Compound & Symmetry & Case & Functional & Remark & Result \\
\hline
Gd2Mg2O5 & P-3m1, #164 & hydrogen interstitial, Δμ at the growth limit of lowest defect ΔH_f & ML-r²SCAN with HSE06 band edges & further charges may be stable & formation energy with Fermi level in mid gap 0.95 eV \\
SrGe3Te4 & Pm, #6 & fluorine substituting for tellurium, Δμ at the growth limit of lowest defect ΔH_f & ML-r²SCAN+rVV10 with HSE06 band edges & further charges may be stable & formation energy with Fermi level in mid gap 1.49 eV \\
Rb2ScAl9C2Se12 & P-4m2 & B on C's site & an ML model of the study of a defect (r²SCAN, against HSE06's band edges, with one trapped carrier's self-interaction removed) & further charges may be stable & defect's formation energy in mid-gap, under the growth that favours it 0.86 eV \\
SrCu2S2 & P-3m1 & S vacancy, in the growth that favours it most & ML-r²SCAN with HSE06 band edges & further charges may be stable & formation energy with Fermi level in mid gap 2.82 eV \\
Cu2MgSiSe2S2 & Fmm2 & As on Se's site, in the growth that favours it most & ML-r²SCAN with HSE06 band edges & further charges may be stable & formation energy with Fermi level in mid gap 0.86 eV \\
TlWSbO6 & Ima2, #46 & oxygen-site vacancy, Δμ at the growth limit of lowest defect ΔH_f & ML-r²SCAN with HSE06 band edges & further charges may be stable & formation energy with Fermi level in mid gap 0.84 eV \\
NbRuSb & F-43m, #216 & tellurium substituting for antimony, Δμ at the growth limit of lowest defect ΔH_f & ML-r²SCAN with HSE06 band edges & further charges may be stable & formation energy with Fermi level in mid gap -0.13 eV \\
MgHgZn2Se4 & I-42m, #121 & gallium substituting for zinc, Δμ at the growth limit of lowest defect ΔH_f & ML-r²SCAN+rVV10 with HSE06 band edges & further charges may be stable & formation energy with Fermi level in mid gap -0.05 eV \\
molybdenum ditelluride & P-6m2, #187 & tin substituting for tellurium, Δμ at the growth limit of lowest defect ΔH_f & ML-r²SCAN+rVV10 with HSE06 band edges & further charges may be stable & formation energy with Fermi level in mid gap 1.79 eV \\
dimagnesium carbide & Fm-3m, #225 & erbium substituting for magnesium, Δμ at the growth limit of lowest defect ΔH_f & ML-r²SCAN with HSE06 band edges & further charges may be stable & formation energy with Fermi level in mid gap 0.56 eV \\
P2TeS6 & R3, #146 & fluorine substituting for sulfur, Δμ at the growth limit of lowest defect ΔH_f & ML-r²SCAN+rVV10 with HSE06 band edges & further charges may be stable & formation energy with Fermi level in mid gap 0.85 eV \\
silica & P42/mnm, #136 & hydrogen interstitial & an ML model of the study of a defect (r²SCAN, against HSE06's band edges, with one trapped carrier's self-interaction removed) & further charges may be stable & defect's formation energy in mid-gap, under the growth that favours it 3.25 eV \\
B24SbAs23 & P31m & interstitial Li & an ML model of the study of a defect (r²SCAN+rVV10, against HSE06's band edges) & further charges may be stable & defect's formation energy in mid-gap, under the growth that favours it 1.95 eV \\
Cu4SiP8 & I41/a & Se on P's site, in the growth that favours it most & ML-r²SCAN with HSE06 band edges & further charges may be stable & formation energy with Fermi level in mid gap 1.08 eV \\
U2TePbSe4S4 & P21/c & U vacancy, in the growth that favours it most & ML-r²SCAN with HSE06 band edges & further charges may be stable & formation energy with Fermi level in mid gap 1.79 eV \\
Rb2GeS3 & C2/m & Rb vacancy, in the growth that favours it most & ML-r²SCAN+rVV10 with HSE06 band edges & further charges may be stable & formation energy with Fermi level in mid gap 0.58 eV \\
IrPS & Pca21, #29 & selenium interstitial & an ML model of the study of a defect (r²SCAN+rVV10, against HSE06's band edges) & further charges may be stable & defect's formation energy in mid-gap, under the growth that favours it 5.43 eV \\
Sr2YSb3Te8 & C2/m, #12 & strontium-site vacancy, Δμ at the growth limit of lowest defect ΔH_f & ML-r²SCAN+rVV10 with HSE06 band edges & further charges may be stable & formation energy with Fermi level in mid gap 0.15 eV \\
Ga3BiN4 & Pm, #6 & lead substituting for bismuth & an ML model of the study of a defect (r²SCAN, against HSE06's band edges) & further charges may be stable & defect's formation energy in mid-gap, under the growth that favours it 0.30 eV \\
Mg2TiO4 & P4122 & Al on Mg's site, in the growth that favours it most & ML-r²SCAN with HSE06 band edges & further charges may be stable & formation energy with Fermi level in mid gap -1.43 eV \\
BaPdTe & I41md, #109 & silicon substituting for tellurium, Δμ at the growth limit of lowest defect ΔH_f & ML-r²SCAN+rVV10 with HSE06 band edges & further charges may be stable & formation energy with Fermi level in mid gap 1.71 eV \\
Rb2LuGaTe4 & I-4, #82 & tellurium-site vacancy, Δμ at the growth limit of lowest defect ΔH_f & ML-r²SCAN+rVV10 with HSE06 band edges & further charges may be stable & formation energy with Fermi level in mid gap 2.09 eV \\
ordered Hf0.5Ti0.5O2 & I41md, #109 & hydrogen interstitial & an ML model of the study of a defect (r²SCAN, against HSE06's band edges, with one trapped carrier's self-interaction removed) & further charges may be stable & defect's formation energy in mid-gap, under the growth that favours it 0.01 eV \\
BaB2Se4 & Cccm, #66 & magnesium interstitial, Δμ at the growth limit of lowest defect ΔH_f & ML-r²SCAN+rVV10 with HSE06 band edges & further charges may be stable & formation energy with Fermi level in mid gap 2.56 eV \\
Al3O3N & R-3m, #166 & iron substituting for aluminum, Δμ at the growth limit of lowest defect ΔH_f & ML-r²SCAN with HSE06 band edges & further charges may be stable & formation energy with Fermi level in mid gap 1.23 eV \\
Ca2SnTe3 & I4/mmm, #139 & tellurium antisite on the tin site, Δμ at the growth limit of lowest defect ΔH_f & ML-r²SCAN with HSE06 band edges & further charges may be stable & formation energy with Fermi level in mid gap 1.09 eV \\
AlTa3N6 & R-3 & Zr on N's site & an ML model of the study of a defect (r²SCAN+rVV10, against HSE06's band edges) & further charges may be stable & defect's formation energy in mid-gap, under the growth that favours it 2.95 eV \\
Ag2ZnGeSe2S2 & Pmn21, #31 & sulfur-site vacancy, Δμ at the growth limit of lowest defect ΔH_f & ML-r²SCAN with HSE06 band edges & further charges may be stable & formation energy with Fermi level in mid gap 1.33 eV \\
lithium cyanamide & I4/mmm, #139 & selenium substituting for nitrogen, Δμ at the growth limit of lowest defect ΔH_f & ML-r²SCAN with HSE06 band edges & further charges may be stable & formation energy with Fermi level in mid gap 4.08 eV \\
Rb3CuSi4 & Pmmn, #59 & vanadium substituting for copper & an ML model of the study of a defect (r²SCAN, against HSE06's band edges) & further charges may be stable & defect's formation energy in mid-gap, under the growth that favours it 1.74 eV \\
Li3Al7Sb8 & F-43m, #216 & carbon interstitial & an ML model of the study of a defect (r²SCAN, against HSE06's band edges) & further charges may be stable & defect's formation energy in mid-gap, under the growth that favours it 3.65 eV \\
LaSbS3 & Pnma, #62 & nitrogen substituting for sulfur & an ML model of the study of a defect (r²SCAN, against HSE06's band edges, with one trapped carrier's self-interaction removed) & further charges may be stable & defect's formation energy in mid-gap, under the growth that favours it 2.40 eV \\